Rough figures, taken from calculations and perturbed at random.

The approximate PBE0 data give the metastable charge-state transition level (−3/−2) referenced to the VBM for C on O's site next to Mg on Hf's site in monoclinic HfO2 (P21/c) as 4.1 eV.
When a bilayer with Cu$_2$WS$_4$ on top of Bi$_2$Se$_3$ is treated with approximate r2SCAN+rVV10 with HSE06 band edges, the electron barrier from Bi$_2$Se$_3$ into Cu$_2$WS$_4$ is about 1.09 eV.
This section concerns Ru-vacancy-assisted migration of Ru-site vanadium in hcp ruthenium, whose energy of the highest-lying transition state in which the impurity atom moves in approximate r2SCAN meta-GGA is 0.52 eV.
The value we adopt for the approximate r2SCAN meta-GGA ΔE relative to the closest pair (lowest found, q = +2, d = 3.41 Å) of F on O's site next to Hf on Al's site in θ-Al2O3 (C2/m) is about -0.5 eV.
With exchange and correlation described by approximate r2SCAN+rVV10 with HSE06 band edges, the electron barrier from GaP into HfO$_2$ for Pbca HfO2(010) on F-43m GaP(110) is 0.04 eV.
Within approximate HSE06 hybrid DFT, the metastable charge-state transition level (0/+1) under the CBM for C on the O site ($\mathrm{C_{O}}$) in monoclinic zirconia comes to 2.42 eV.
For the NbAs(101)/CaPtO$_3$(001) interface (remark: this method failed a lab check: a barrier's change between two metals on one substrate), we find the approximate r2SCAN+rVV10 with HSE06 band edges E$_c$ − E$_F$ at the interface to be about 1.7 eV.
Our approximate HSE06 hybrid DFT estimate of the metastable charge-state transition level (+2/+3) under the CBM for a pair made of the Si self-interstitial and a substitutional As atom ($\mathrm{Si_{i}}$–$\mathrm{As_{Si}}$) in c-silicon is 0.67 eV.
Property: hole barrier from Mo$_{0.25}$W$_{0.75}$Se$_2$ into WSeS; system: a bilayer with WSeS on top of Mo$_{0.25}$W$_{0.75}$Se$_2$ (remark: this method failed a lab check: barrier for holes); approximate r2SCAN+rVV10 with HSE06 band edges value: about 0.38 eV.
Our approximate r2SCAN+rVV10 estimate of the work of separation W$_{sep}$ for the SrMg$_2$As$_2$(10$\bar{1}$1)/Ag$_2$ZnSnS$_4$(103) interface is about 0.70 J/m².
Estimated E$_F$ − E$_v$ at the interface for the ScPt(110)/ZnGeN$_2$(010) interface (remark: this method failed a lab check: a barrier's change between two metals on one substrate) (approximate r2SCAN+rVV10 with HSE06 band edges): 1.54 eV.
